| compound | method | remark | estimated Tauc optical gap [eV] |
|---|---|---|---|
| amorphous Zn14Ge18Se55Te13 | ML-r²SCAN with HSE06's shift | a learned potential made the glass; this method failed a lab check | 1.4 |